{"compound": "Pt5Rh4", "space_group": "I4/mmm", "method": "ML-r2SCAN meta-GGA", "longitudinal wave velocity [km/s]": 4.81}
{"compound": "NiCo2Mg2F10", "space_group": "I-42m", "method": "ML-r²SCAN+U", "modulus of hydrostatic compression [GPa]": 109}